Surrogate-model predictions

[ML-HSE06] bixbyite Sc2O3, nearest-neighbor pair of a missing Sc atom and Na substituting for Sc: defect-pair binding energy for Na_Sc(-2) + v_Sc(0) → Na_Sc–v_Sc(-2) = 0.56 eV
[ML-predicted HSE06] 2H-AlN, carbon substituting for nitrogen next to gallium replacing a nitrogen atom: stabilization energy of the pair in C_N(0) + Ga_N(+4) → C_N–Ga_N(+4) = 1.84 eV
[ML-predicted HSE06] wurtzite ZnO [P63mc], Ca atom occupying a Zn site next to a C atom at an interstitial site (remark: shallow levels aren't counted): transition level above valence band (+2/+1) = 1.08 eV
[ML-r2SCAN] 3C-SiC, substitutional In on the C sublattice diffusing with a C vacancy, q = +1: migration barrier = 6.89 eV
[ML-HSE06] germanium, Ge vacancy in the first coordination shell of substitutional Te on the Ge site: pair binding energy (Te_Ge(+2) + v_Ge(-4) → Te_Ge–v_Ge(-2)) = 2.7 eV
[estimated HSE06] monoclinic ZrO2, nearest-neighbor pair of P replacing a Zr atom and P substituting for O: binding energy (positive if they attract) (P_O(-1) + P_Zr(-3) → P_O–P_Zr(-4)) = 0.57 eV
[ML-predicted HSE06] monoclinic HfO2 [P21/c], extra K atom between lattice sites and Sr on the Hf sublattice side by side (remark: shallow levels aren't counted): +1/-1 thermodynamic level below the CBM = 4.63 eV
[ML-HSE06] B3 AlAs, C_Al-Na_Al complex: energy released by the reaction C_Al(+1) + Na_Al(-2) → C_Al–Na_Al(-1) = 1.21 eV
[ML-predicted HSE06] α-Al2O3 [R-3c], Ti occupying one Al site and Li occupying one Al site side by side: binding energy with pair and constituents neutral = 3.75 eV
[surrogate HSE06] alpha-quartz SiO2 [P3221], Sc_Si-Zr_Si complex: binding energy (positive if they attract) (between neutral defects) = 0.32 eV
[ML-predicted HSE06] wurtzite GaN [P63mc], nearest-neighbor pair of a zinc atom occupying a gallium site and cadmium at a gallium site: defect-pair binding energy for Cd_Ga(+1) + Zn_Ga(0) → Cd_Ga–Zn_Ga(+1) = 0.43 eV
[ML-predicted HSE06] HfZrO4 [Pc], first-neighbour pair formed by B at a site normally held by Hf and Lu at a site normally held by Zr, an ordered alloy: binding energy when E_F lies at mid-gap = 0.17 eV
[ML-HSE06] cubic In2O3, first-neighbour pair formed by Fe at a site normally held by In and Cu at a site normally held by In (remark: shallow levels aren't counted): ε(+1/0) referenced to the valence band edge = 0.59 eV
[ML-estimated HSE06] zinc-blende InP [F-43m], Be interstitial beside Cl substituting for P (remark: shallow levels aren't counted): energy of the +2/0 transition below the conduction band bottom = 0.15 eV
[ML-predicted r2SCAN] Y3Al5O12 [Ia-3d], Co_int in charge state +1, garnet: hopping barrier for long-range diffusion = 0.62 eV
[estimated HSE06] hexagonal La2O3, C_La-Mn_i pair: neutral-state association energy = 2.85 eV
[estimated r2SCAN] cuprite Cu2O, 0 state of the interstitial Cd atom: hopping barrier for long-range diffusion = 0.27 eV
[ML-predicted r2SCAN] Y2O3 [Ia-3], F migration by the interstitial mechanism, bixbyite, charge +1: migration barrier = 1.96 eV
[surrogate HSE06] rutile (TiO2), nearest-neighbour pair of Be at a site normally held by Ti and interstitial Ni: binding energy associated with Be_Ti(-2) + Ni_i(+1) → Be_Ti–Ni_i(-1) = 0.75 eV
[ML-estimated HSE06] rhombohedral LaAlO3 [R-3c], nearest-neighbor pair of a H atom at an interstitial site and Sc substituting for La (remark: shallow levels aren't counted): thermodynamic charge transition level (+2/+1) from the valence band = 0.03 eV
[ML-estimated HSE06] sinoite (Si2N2O), nearest-neighbour pair of Cl at a site normally held by O and the Mg_Si substitutional defect: binding energy for Cl_O(-1) + Mg_Si(-2) → Cl_O–Mg_Si(-3) = -0.4 eV
[ML-predicted HSE06] ZnS [F-43m], diffusing Ni interstitials, q = +2, zinc-blende: rate-limiting migration barrier = 0.78 eV
[estimated HSE06] C, Fe in interstitial configuration, q = +2, diamond-cubic: migration barrier = 1.99 eV
[estimated r2SCAN] Al, Ti_Al + V_Al complex, fcc: migration energy = 1.57 eV
[estimated r2SCAN] Ga2O3 [C2/m], C_int carrying total charge +2, β-phase: energy barrier for diffusion (excluding formation) = 1.33 eV
[estimated HSE06] BN [F-43m], vacancy of B next to interstitial Cr (remark: shallow levels aren't counted): E_C − ε(0/-1) = 3.12 eV
[ML-estimated HSE06] InGaZnO4 [P2/m], one Y atom in place of a host Zn atom next to the Be-on-Ga substitution, an ordered alloy (remark: shallow levels aren't counted): thermodynamic +1/0 level above the valence band = 0.45 eV
[surrogate HSE06] ZB GaAs, one Si atom in place of a host As atom and an interstitial F atom side by side (remark: shallow levels aren't counted): energy of the 0/-2 transition above the valence band top = 0.81 eV
[ML-predicted HSE06] 2H-MoS2, complex of a Mg_Mo substitution and a Cr_i interstitial (remark: shallow levels aren't counted): transition level above valence band (-1/-2) = 1.37 eV
[ML-predicted r2SCAN] SnO2 [P42/mnm], +2 state of mobile interstitial Mo, rutile: activation energy for migration = 1.29 eV
[ML-estimated HSE06] Si [Fd-3m], interstitial Be diffusion, diamond-cubic, charge 0: energy barrier for diffusion (excluding formation) = 0.75 eV
[ML-predicted HSE06] CdTe, W in interstitial configuration in the +4 charge state, zinc-blende: diffusion barrier = 1.4 eV